LiNb0.9Ta0.1O3 (R3c) features an ML-estimated bulk modulus of 113 GPa.

We take the ML-estimated bulk modulus of Zr0.16Cr2.84 (No. 227) to be 268 gigapascals.

ML-estimated bulk modulus [Ir(RhAs3)4] = 155 GPa

The tabulated ML-estimated modulus of compression of ClN2 is 3.2 GPa.